Output of a DFT surrogate for possibly hypothetical materials (not simulated directly):

ML-r2SCAN+rVV10 gives a-Ga20.6Zr16.2O63.2 (remark: a learned potential made the glass) a ρ of 5.31 g cm⁻³.

ML-r2SCAN gives the (111) surface plane of Y2ZnSnO6 (No. 14) an E_vac − E_VBM of 6.42 eV.

ML-r2SCAN predicts that La2NdCuIn2O9 (C2/c) (remark: 4f levels left out) has a predicted band-gap energy of 0.95 eV.

ML-r2SCAN+rVV10 gives a-SnGeTeSe (atomic ratio Sn:Ge:Te:Se = 14:41:32:13) (remark: a learned potential made the glass) an elastic modulus (E) of 32.8 GPa.

ML-r2SCAN with hybrid band edges predicts that a film of Si0.9Ga0.1O1.67N0.19 on 4H-SiC (remark: a learned potential made the glass; this method failed a lab check) has a conduction-band edge of Si0.9Ga0.1O1.67N0.19 above that of 4H-SiC of 2.37 eV.

ML-r2SCAN gives CaMnHf2Se6 (No. 19) a mh of 2.16 m_0.

ML-r2SCAN predicts that GaSi64 (No. 215) has a predicted band-gap energy of 0.00 eV.

ML-r2SCAN+rVV10 predicts that SbTe2H8C4N3O (No. 4) has an electron effective mass of 1.28 m_0.

ML-r2SCAN+rVV10 predicts that La2WO5(O2) (No. 143) has a predicted band-gap energy of 2.73 eV.

ML-r2SCAN predicts that UV (No. 63) has a Drude plasma frequency of 3.67 eV.

an ML model of a dielectric-dependent hybrid with spin–orbit coupling predicts that a CaSnO3/PbZrxHf1−xO3 (x = 0.75) heterostructure on a (001) KTaO3 substrate (remark: this method failed a lab check) has a conduction-band edge of PbZr0.75Hf0.25O3 above that of CaSnO3 of -0.29 eV.

ML-r2SCAN predicts that a-SiO2/a-HfO2 (oxide layer: 75% Mg + 25% V) (remark: a learned potential made the glass; this method failed a lab check; the HfO2 is largely crystalline) has a threshold voltage shift ΔVth of -0.272 V.

ML-r2SCAN+D3 gives amorphous As53Ge7Te37S3 (remark: a learned potential made the glass) a formation energy of 0.11 eV per atom.

ML-r2SCAN gives La2Rh3IrSi4 (No. 115) a modulus of elasticity in shear of 83 GPa.

ML-r2SCAN+rVV10 gives the TaNi2(001)/Pd3S(001) interface, lattice match 2 (remark: this method failed a lab check) an interfacial work of separation of 3.70 J/m².

ML-r2SCAN+rVV10 gives a-Zn31.2Ca15.1Sn2.4O51.2 (remark: a learned potential made the glass) a ρ of 4.75 g cm⁻³.

ML-RPBE gives the (110) surface of BaSrGe2O6 (Fm-3m) a RPBE-calculated adsorption energy E_ads for CH3 of 0.92 eV.

an ML model of a dielectric-dependent hybrid with spin–orbit coupling predicts that an AgNbO3/AgTaxNb1−xO3 (x = 0.5) heterostructure on a (001) SrTiO3 substrate (remark: this method failed a lab check) has a conduction-band edge of AgTa0.5Nb0.5O3 above that of AgNbO3 of 0.31 eV.

an ML model of the study of a defect (r2SCAN, against HSE06's band edges) gives a H interstitial defect in Y2SiO5 (No. 2) (remark: further charges may be stable) a defect formation energy at mid-gap under the most favorable growth conditions of 1.22 eV.

ML-r2SCAN gives the (001) surface plane of Ca3Os2Mg2 (No. 139) a surface energy per unit area of 0.45 J/m².

ML-r2SCAN gives a dilute Ca solute in Ir (Fm-3m) a solution energy relative to the elemental solute of 0.84 eV.

ML-r2SCAN predicts that Ge at infinite dilution in bcc Cr has a solution energy relative to the elemental solute of 0.01 eV.

ML-r2SCAN gives Ta6Mn10Ge6C3Se6 (R-3m) a modulus of elasticity in shear of 40.4 GPa.

ML-r2SCAN+rVV10 gives B2H6N6 (No. 8) a mh of 3.4 m_0.